formula & symmetry & system & theory & remark & result \\
\hline
Pd (111)/K-ended KMgF3 (001) stack & - & - & ML-r2SCAN+rVV10 & this method failed a lab check & reversible work per unit area to separate the interface into two free surfaces 0.42 J/m2 \\
monoclinic HfBe8Sn7As16 & C2/c & - & ML-r2SCANh & - & formation energy from the elements -0.27 eV atom⁻¹ \\
triclinic Y4Hf3O12 & P-1 & (111) facet & ML-DFT (r2SCAN) & - & ionisation energy 6.36 eV \\
P-3m1 La2O2S(01-11) on P4/nmm LaSF(001) & - & - & ML-r2SCAN+rVV10 with HSE06 band edges & - & E_v(film) - E_v(substrate) -0.21 eV \\
Ba-Zn-O glass (cation ratio Ba:Zn = 73:27) & - & - & ML-r2SCAN+rVV10 & a learned potential made the glass & modulus of elasticity 42.5 GPa \\
trigonal Ba3Al2MoO9 & P-3m1 & calculated at 300 K & ML-DFT (r2SCAN) & - & κ_L (isotopically pure) 6.7 W m-1 K-1 \\
HoVO2(SeO3)2 & P-1 & - & ML-DFT (r2SCAN) & - & hole effective mass 3.15 m₀ \\
Te-Si-As glass (41 at.% Si and 11 at.% As, balance Te) & - & - & ML-r2SCAN with HSE06's shift & a learned potential made the glass; this method failed a lab check & predicted E_Tauc 1.12 eV \\
trigonal PtAuSbO6 & P-31c & - & ML-DFT (r2SCAN) & - & G-modulus 54 GPa \\
orthorhombic Tb3Cu4Sn4 & Immm & - & ML-DFT (r2SCAN) & 4f levels left out & predicted band-gap energy 0.00 eV \\
La2SeF4 & R-3m & - & ML-r2SCAN and HSE06 & - & static dielectric constant 16.2 \\
Na4MgBi2 & P21/c & - & ML-DFT (r2SCAN) & - & G-modulus 11.9 GPa \\
a-Si2Ta2O9 deposited on GaN & - & - & ML-r2SCAN with hybrid band edges & a learned potential made the glass; this method failed a lab check & E_c(insulator) - E_c(semiconductor) 1.89 eV \\
tetragonal Zn2GeSiP4 & I-4 & Ge-site Sb (Sb_{Ge}) & ML-r2SCAN with HSE06 band edges & further charges may be stable & (0/-1) defect level above the top of the valence band 1.86 eV \\
tetragonal Bi3O2Se3 & I4/mmm & Se-site At (At_{Se}) & an ML model of the study of a defect (r2SCAN+rVV10, against HSE06's band edges) & further charges may be stable & defect formation energy (DFE) with E_F at the center of the band gap, under defect-favoring growth conditions 1.47 eV \\
film of cubic ZnS (110) on orthorhombic K2PtS2 (001) & - & - & ML-r2SCAN+rVV10 with HSE06 band edges & - & E_v(film) - E_v(substrate) -3.08 eV \\
NaCaBN2 & Pnma & - & ML-DFT (r2SCAN) & without LO-TO splitting & highest-frequency Γ mode without LO–TO splitting 1826 cm-1 \\
trigonal ZnCdFe10Co6Pt2 & P3m1 & - & ML-DFT (r2SCAN) & - & G-modulus 70 GPa \\
rhombohedral LaMg3V2Fe6 & R-3m & - & ML-DFT (r2SCAN) & - & predicted band-gap energy 0.00 eV \\
trigonal Ba2CrSnO6 & P3m1 & - & ML-r2SCAN+U & - & hole effective mass 5.8 m₀ \\
orthorhombic AlTaO4 & Pbcn & interstitial Be atom (Be_{i}) & an ML model of the study of a defect (r2SCAN, against HSE06's band edges, with one trapped carrier's self-interaction removed) & further charges may be stable & defect formation energy (DFE) with E_F at the center of the band gap, under defect-favoring growth conditions -1.56 eV \\
rhombohedral La8AlP4Rh3 & R3m & - & ML-hybrid DFT (HSE06) & - & predicted band-gap energy 0.00 eV \\
InAs0.375P0.625/In0.5625Al0.4375P on InP(001) & - & - & ML-HSE06 + SOC & this method failed a lab check & E_c(second layer) - E_c(first layer) 0.58 eV \\
amorphous Sb22Si10S56Te12 & - & - & an ML model of a learned potential & - & ρ_mass 3.57 g cm⁻³ \\
rhombohedral SrBe(CO3)2 & R-3m & (0001) facet, from the bulk band edges & ML-hybrid DFT (HSE06) & - & ionisation energy 6.02 eV \\
monoclinic MnV3Co2F12 & Pc & - & ML-hybrid DFT (HSE06) & - & predicted band-gap energy 2.48 eV \\
β-(Al0.75Ga0.25)2O3–β-(Al0.375Ga0.625)2O3 heterointerface on a (001) β-Al0.5In0.25Ga1.25O3 substrate & - & - & an ML model of a dielectric-dependent hybrid + SOC & this method failed a lab check & E_v(first layer) - E_v(second layer) -0.22 eV \\
Zn(0001) on Nb2C(01−11) (anti-CdI2 structure) & - & - & ML-r2SCAN+rVV10 & this method failed a lab check & reversible work per unit area to separate the interface into two free surfaces 2.55 J/m2 \\
MgCdC3O8 & P4/n & - & ML-r2SCAN+U+rVV10 & - & G-modulus 32.9 GPa \\
InGaAs (In content 43.75%)–InAlSb (In content 6.25%) heterointerface on a (001) In0.125Al0.875Sb substrate & - & - & ML-HSE06 + SOC & this method failed a lab check & E_c(second layer) - E_c(first layer) 1.46 eV \\
Fe (110)/SrMoO4 (001) stack & - & - & ML-r2SCAN+rVV10 & this method failed a lab check & reversible work per unit area to separate the interface into two free surfaces 1.21 J/m2 \\
SiO2/HfO2 (amorphous, oxide dipole layer with Dy/Tl = 75/25) & - & - & ML-DFT (r2SCAN) & a learned potential made the glass; this method failed a lab check; the HfO2 is largely crystalline & ΔVt -0.589 V \\